Estimates, from a fitted model

So the ML-estimated electron affinity of CsPd (Pm-3m) is 1.5 electronvolts.